Learned estimates of DFT results for materials that may not exist

orthorhombic perovskite TbCoO<sub>3</sub> by ML-r2SCAN+U -> average linear thermal expansivity at room temperature 7.0 10⁻⁶/K
monoclinic Si<sub>2</sub>Bi<sub>2</sub>PtO<sub>9</sub>(010) (C2/m), from the bulk band edges by ML-HSE06 hybrid DFT -> valence band maximum below the vacuum level 7.30 eV
Sb(0001) on Mg-ended KMgF3(001) (cubic perovskite structure) by ML-r2SCAN+rVV10 with HSE06 band edges -> E<sub>c</sub> − E<sub>F</sub> at the interface 5.25 eV
monoclinic Ba<sub>2</sub>Ta<sub>3</sub>Nb<sub>3</sub>ZnO<sub>18</sub> (P2/m) by ML-r2SCAN meta-GGA -> formation enthalpy -3.03 eV per atom